Estimates from a network trained on simulations for possibly hypothetical materials.

formula  method  remark  shift in threshold voltage [V]
SiO2/HfO2 (amorphous, oxide dipole layer with Ac/Pm = 75/25)  ML-r²SCAN  a learned potential made the glass; this method failed a lab check; the HfO2 is largely crystalline  -0.587
amorphous SiO2/HfO2 with an oxide layer of 75% Ac and 25% Be  ML-r²SCAN  a learned potential made the glass; this method failed a lab check; the HfO2 is largely crystalline  -0.493
amorphous SiO2/HfO2 with an oxide layer of 50% Pr and 50% Sr  ML-r²SCAN  a learned potential made the glass; this method failed a lab check; the HfO2 is largely crystalline  -0.948
a-SiO2/a-HfO2 interface with ThO_x interlayer (Th dose 10.9×10¹⁴ cm⁻²)  ML-r²SCAN  a learned potential made the glass; this method failed a lab check; the HfO2 is largely crystalline  -0.413
stack with Th oxide between amorphous SiO2 and amorphous HfO2  ML-r²SCAN  a learned potential made the glass; this method failed a lab check; the HfO2 is largely crystalline  -0.413
amorphous SiO2/HfO2 with an oxide layer of 75% Ti and 25% Po  ML-r²SCAN  a learned potential made the glass; this method failed a lab check; the HfO2 is largely crystalline  -0.568
SiO2/HfO2 (amorphous, oxide dipole layer with Be/Sn = 75/25)  ML-r²SCAN  a learned potential made the glass; this method failed a lab check; the HfO2 is largely crystalline  0.064
SiO2/HfO2 (amorphous, oxide dipole layer with Sc/Ce = 75/25)  ML-r²SCAN  a learned potential made the glass; this method failed a lab check; the HfO2 is largely crystalline  -0.304